Machine-learning estimates for real and hypothetical materials (not calculations).

Compound	Symmetry	System	Functional	Remark	Result
CrPdLiO4 (211)	Imma	from the bulk band edges	ML-r2SCAN+U	-	ionization energy 5.77 eV
B-terminated AlB2(10−14) covered by Mo(110)	-	-	ML-r2SCAN+rVV10	this method failed a lab check	work of separation 4.21 J/m²
In3GaAs4	P-43m	Ni on Ga's site, in the growth that favours it most	ML-r2SCAN+rVV10 with HSE06 band edges	further charges may be stable	formation energy with Fermi level in mid gap 1.55 eV
YLiRb2Cl6 (331)	Fm-3m	from the bulk band edges	ML-HSE	-	ionization energy 8.19 eV